A fitted model's guesses for real and hypothetical materials (not simulated directly)

film of WO3(001) on InGaSb2(100) [zincblende (110)] / ML-r2SCAN+rVV10 / shortest distance across 2.04 Å
F-43m ScPdSb(110) on F-43m BeTe(110) / ML-r2SCAN+rVV10 / shortest distance across 2.47 Å
P21/m Pt6Si5(001) on Fm-3m Cs2GeF6(111) / ML-r2SCAN+rVV10 / shortest distance across 2.05 Å
film of rhombohedral Al2O3(0001) on MgTiO3(10-14) / ML-r2SCAN+rVV10 / shortest distance across 1.76 Å